Machine-learning estimates for possibly hypothetical materials (not calculations):

SrYNiTe3 [C2/m] by ML-r2SCAN+rVV10 → formation enthalpy -1.33 eV per atom
CdAl2Se4 [R-3m, #166] by ML-optB88-vdW → formation enthalpy -0.77 eV per atom
Mg3Ti2Cd3Se10 [C2/c, #15] by ML-r2SCAN+rVV10 → formation enthalpy -1.10 eV per atom
Ag2GeS3 [P21/c] by ML-DFT-HSE06 → formation enthalpy -0.32 eV per atom
Rb3Y12Bi6AsS2 [C2/m, #12] by ML-r2SCAN+rVV10 → formation enthalpy -1.10 eV per atom
Ba2ZnGaN [Cm, #8] by ML-r2SCAN+rVV10 → formation enthalpy -0.50 eV per atom
Ba5Zn5Si3Ge2 [P213] by ML-DFT-r2SCAN → formation enthalpy -0.49 eV per atom
VSi23S48 [P-421m, #113] by ML-DFT-r2SCAN → formation enthalpy -0.69 eV per atom